Within ML-r²SCAN+rVV10, CeNaCsBr6 (space group P-31c) is found to have an electron effective mass of 48 m_e.